Within ML-r2SCAN, monoclinic calcium gold oxide (CaAuO2) (C2/m, no. 12) is found to have a bulk modulus of 106 GPa.
Within ML-r2SCAN, hexagonal ScNi5 intermetallic (P-62m, no. 189) is found to have a bulk modulus of 175 GPa.
Na2AgAs (Cmcm) was studied in ML-r2SCAN+rVV10, where its bulk modulus equals 33.9 GPa.
Within ML-r2SCAN, orthorhombic La4Dy4Zn2Ir intermetallic (Pmma, no. 51) is found to have a bulk modulus of 45.2 GPa.
Within ML-PBEsol, monoclinic AsO3Sb (P21/c, no. 14) is found to have a bulk modulus of 20.4 GPa.
Within ML-r2SCAN, Fe2Co4NiAl3 (R-3m) is found to have a bulk modulus of 187 GPa.
Within ML-r2SCAN+rVV10, trigonal cadmium tin telluride (CdSnTe2) (P3m1, no. 156) is found to have a bulk modulus of 37.8 GPa.
orthorhombic cobalt nickel silicide (Co5Ni4Si) (C222, no. 21) was studied in ML-r2SCAN, where its bulk modulus equals 217 GPa.
Within ML-r2SCAN, Sr3RhSi3 (Cmcm) is found to have a bulk modulus of 55 GPa.
Within ML-r2SCAN, triclinic AlBHfO7Si (P-1, no. 2) is found to have a bulk modulus of 238 GPa.
tetragonal HfWOs4Al2 intermetallic (P4, no. 75) was studied in ML-r2SCAN, where its bulk modulus equals 276 GPa.
Within ML-r2SCAN, hexagonal calcium platinum cadmium germanide (Ca3PtCd3Ge2) (P-62m, no. 189) is found to have a bulk modulus of 64 GPa.
monoclinic Sr3Rh2Zn4 intermetallic (P21, no. 4) was studied in ML-r2SCAN, where its bulk modulus equals 49.7 GPa.
Within ML-r2SCAN, tetragonal scandium palladium arsenide (ScPd5As) (P4/mmm, no. 123) is found to have a bulk modulus of 160 GPa.
tetragonal Al8Sn intermetallic (I4/mmm, no. 139) was studied in ML-r2SCAN, where its bulk modulus equals 82 GPa.
Within ML-r2SCAN, orthorhombic Mg2Zn4InPd2 intermetallic (Pmmn, no. 59) is found to have a bulk modulus of 89 GPa.
C4H2CsF3O4 (P21/c) was studied in ML-r2SCAN+rVV10, where its bulk modulus equals 17.3 GPa.
MgCoZn11 (C2/m) was studied in ML-r2SCAN, where its bulk modulus equals 92 GPa.
Within ML-r2SCAN, monoclinic Cu4Ni9S5Si18Ta6 (P21, no. 4) is found to have a bulk modulus of 153 GPa.
hexagonal CaAu5 intermetallic (P6/mmm, no. 191) was studied in ML-r2SCAN, where its bulk modulus equals 110 GPa.
Within ML-r2SCAN+rVV10, SrLaO2I (Cmcm) is found to have a bulk modulus of 47.2 GPa.
rhombohedral K5AlZn intermetallic (R-3m, no. 166) was studied in ML-r2SCAN+rVV10, where its bulk modulus equals 8.0 GPa.
Within ML-r2SCAN, orthorhombic lanthanum yttrium indium silicide (LaY2In2Si2) (Immm, no. 71) is found to have a bulk modulus of 71 GPa.
monoclinic As2Ca3Cl2O12P2 (P21/m, no. 11) was studied in ML-r2SCAN+rVV10, where its bulk modulus equals 55 GPa.
Within ML-r2SCAN, tetragonal B10Ca2Mo2Ta3W (I4/mmm, no. 139) is found to have a bulk modulus of 208 GPa.
MnNbB12 (P3) was studied in ML-r2SCAN, where its bulk modulus equals 240 GPa.
rhombohedral OPo (R3m, no. 160) was studied in ML-r2SCAN+rVV10, where its bulk modulus equals 57 GPa.
orthorhombic Ag2BaSe4Si (I222, no. 23) was studied in ML-r2SCAN+rVV10, where its bulk modulus equals 42.8 GPa.
Within ML-r2SCAN, hexagonal Er2In2Sn2Pb intermetallic (P63/mmc, no. 194) is found to have a bulk modulus of 57 GPa.
Sc11Ni4 (Fm-3m) was studied in ML-r2SCAN, where its bulk modulus equals 78 GPa.
tetragonal molybdenum selenide (Mo5Se4) (I4/m, no. 87) was studied in ML-r2SCAN, where its bulk modulus equals 109 GPa.
trigonal calcium manganese tungsten oxide (CaMnWO6) (P312, no. 149) was studied in ML-r2SCAN+U, where its bulk modulus equals 117 GPa.